# Output of a DFT surrogate for real and hypothetical materials (not simulated directly)

Compound	Space group	Method	Predicted spin-orbit-corrected direct band-gap energy [eV]
Ru2VTaAs2	Pm	ML-r2SCAN	0.8
AcMgReS6	P3m1	ML-r2SCAN	0.8
Na4Nb3SbO12	Pm-3m	ML-r2SCAN	2.7
BaLi$_2$TaTe$_4$P$_4$Au$_3$	C2/c, monoclinic	ML-r2SCAN	0.6
Y$_2$Te$_4$O$_{11}$	C2/c, monoclinic	ML-r2SCAN	3.9
InGaPb2Se5	Cmc21	ML-HSE06	1.5
As$_4$Te$_3$S$_3$	R3m, rhombohedral	ML-r2SCAN+rVV10	0.6
SrSnS2	Pmc21	ML-HSE06	0.9